Properties predicted by machine learning for materials that may not exist (not calculations):

formula & space group & functional & result \\
\hline
Ti2MoPd2 & P4/mbm & ML-r2SCAN & reflectance (dip in reflectance) 54.0 % \\
triclinic Ag1 C2 Li2 O6 & P1̄, #2 & ML-r2SCAN & hole density of states mass 9.4 m_e \\
triclinic Ba1 Sn1 Sr1 Te3 & P1̄, #2 & ML-r2SCAN+rVV10 & gap slope with pressure -91 meV/GPa \\
Ag2CdGeSe4 & I-42m & ML-r2SCAN & hole Frohlich coupling 0.54 \\
trigonal Mo3 Ti1 V8 & P3m1, #156 & ML-r2SCAN & reflectance (450 nm) 60.1 % \\
rhombohedral Ba1 Cr2 Ni1 O8 & R3̄, #148 & ML-r2SCAN+U shifted to the HSE06 gap & efficiency of an ideal solar cell 0.5 μm thick by direct absorption 0.5 % \\
film of cubic YSb(100) on tetragonal MoO₂(101) & - & ML-r2SCAN+rVV10 & contact potential 0.49 eV \\
Hf4Mg20In2Cu3Ru15 & P-6m2 & ML-r2SCAN & reflectance (650 nm) 57.9 % \\